Machine-learning estimates, not calculations

Crystal, Symmetry, System, Theory, Result
TiO2, I41/amd, "F migration by the interstitial mechanism, anatase, charge +1", ML-estimated r²SCAN, migration barrier 1.55 eV
zinc-blende GaP, -, substitutional F on the P site next to substitutional Be on the Ga site, ML-estimated HSE, "complex binding energy (Be_Ga⁻¹ + F_P⁺² ⇌ (Be_Ga–F_P)⁺¹, energy released on pairing) 1.33 eV"
ZB GaAs, -, substitutional W on the Ga site next to substitutional Sn on the Ga site, ML-predicted HSE, "complex binding energy (Sn_Ga⁺¹ + W_Ga⁻¹ ⇌ (Sn_Ga–W_Ga)⁰, energy released on pairing) 0.31 eV"
ZnSe, F-43m, "Ta migration by the vacancy mechanism, zinc-blende, on Zn's site, paired with a vacancy of Zn, charge -2", surrogate HSE, migration barrier 1.7 eV
bixbyite In₂O₃, "Ia-3, #206", In self-interstitial next to substitutional C on the O site, estimated HSE, "complex binding energy (C_O⁺² + Inᵢ⁺³ ⇌ (C_O–Inᵢ)⁺⁵, energy released on pairing) -1.22 eV"
monoclinic HfO₂, -, interstitial F atom next to an interstitial Co atom, surrogate HSE, "complex binding energy (Coᵢ⁺¹ + Fᵢ⁻¹ ⇌ (Coᵢ–Fᵢ)⁰, energy released on pairing) 0.54 eV"
trigonal lanthanum oxide (La₂O₃), "P-3m1, #164", "interstitial P diffusion, hexagonal, 3+ charge state", ML-estimated r²SCAN, migration barrier 1.89 eV
4H-SiC, P63mc, Pd on C's site next to interstitial O, ML-HSE, "complex binding energy (Pd_C⁰ + Oᵢ⁰ ⇌ (Pd_C–Oᵢ)⁰, energy released on pairing) 1.36 eV"